Provenance: each value below was estimated by a machine-learned model emulating the named method, and none was calculated or measured. Some random noise has been added.

Note on one S atom in place of a host Si atom at the interface that SiGe(001) forms with Rh2Si (remark: an idealized interface): minimum segregation energy (interface minus semiconductor interior, at the most favourable site) with ML-DFT (r2SCAN) is about -1.92 eV.
Q: What is the ML-DFT (r2SCAN) bulk-to-interface transfer energy (dopant energy at the best interface site minus that in the semiconductor) for the Zn_Si substitutional defect at the plane of contact between Ta0.7Ga0.3O2.2 and silicon(001) (remark: an idealized interface; a learned potential made the glass)? A: 0.0 eV.
Our ML-DFT (r2SCAN) estimate of the interfacial dopant segregation energy for Mn at an interstitial site at the interface of silicon(111) with an overlayer of Yb3Ge5 (remark: an idealized interface) is -0.9 eV.
The interface segregation energy (referenced to the dopant inside the semiconductor, negative if the best interface site attracts it) that ML-DFT (r2SCAN) assigns to a single Ni interstitial where VPt2 meets silicon(110) (remark: an idealized interface) is -1.3 eV.
The entry for one B atom in place of a host Si atom at the interface that silicon(110) forms with titanium nitride (remark: an idealized interface) records the ML-DFT (r2SCAN) energy of segregation (dopant at the optimal interface site minus dopant in the semiconductor) as -1.0 eV.
ML-DFT (r2SCAN) | the Ti0.8Zr0.2O2/germanium(001) interface with a single Ru interstitial (remark: an idealized interface; a learned potential made the glass) | minimum segregation energy (interface minus semiconductor interior, at the most favourable site) | about -0.1 eV
